Estimates for ideal, clean interfaces

* hexagonal TaB2(0001) on AlB2-type YbSi2(11-20): estimated r²SCAN+rVV10 work of separation 3.44 J/m²
* interface between Sb(0001) and Ti-ended 211 MAX-structured Ti2AlC(0001): estimated r²SCAN+rVV10 (remark: this method has passed no lab check, and failed one on pairs that react) work of separation 2.26 J/m²
* MgCu2-type HfMo2(100) on pyrochlore La2Sn2O7(100): estimated r²SCAN+rVV10 (remark: this method failed a lab check: work of separation) work of separation 4.1 J/m²
* cubic CeO2(111) on monoclinic As2Te3(100): estimated r²SCAN+rVV10 work of separation 0.25 J/m²
* cubic YH2(111) on cubic C(111): estimated r²SCAN+rVV10 (remark: this method failed a lab check: work of separation) work of separation 4.25 J/m²
* cubic LaPt2(111) on orthorhombic IrSi(010): estimated r²SCAN+rVV10 work of separation 3.33 J/m²
* tetragonal YB4(001) on tetragonal Ag2BaGeS4(001): estimated r²SCAN+rVV10 (remark: this method failed a lab check: work of separation) work of separation 2.25 J/m²
* tetragonal ZrSiS(001) on orthorhombic Y3TaO7(010): estimated r²SCAN+rVV10 (remark: this method failed a lab check: work of separation) work of separation 0.85 J/m²
* trigonal Ti6O(10-10) on hexagonal TaB2(0001): estimated r²SCAN+rVV10 work of separation 6.77 J/m²
* rhombohedral MoB2(01-12) on hexagonal Ru7B3(10-10): estimated r²SCAN+rVV10 work of separation 4.74 J/m²
* cubic TiN(100) on SiC(100) (F-43m): estimated r²SCAN+rVV10 (remark: this method failed a lab check: work of separation) work of separation 3.03 J/m²
* cubic TaN(100) on cubic BaS(100): estimated r²SCAN+rVV10 (remark: this method failed a lab check: work of separation) work of separation 0.95 J/m²
* Fm-3m NdTe(100) on P6/mmm SrPd5(10-10): estimated r²SCAN+rVV10 work of separation 2.61 J/m²
* cubic LiCl(100) on t-ZrO2(001): estimated r²SCAN+rVV10 work of separation 1.08 J/m²
* P6/mmm HfB2(11-20) on Ama2 Sr2SnS4(100): estimated r²SCAN+rVV10 (remark: this method failed a lab check: work of separation) work of separation 1.26 J/m²
* R-3m NaHoS2(10-11) on Pnma Ca2Si(001): estimated r²SCAN+rVV10 work of separation 1.07 J/m²